Machine-learning estimates, not calculations

Compound	Method	Ideal work of separation [J m-2]
AgInS2(110)/CrN(100) interface	ML-r2SCAN+rVV10	0.86
tetragonal BaTiO3(100)/Cu3VSe4(100) interface	ML-r2SCAN+rVV10	0.99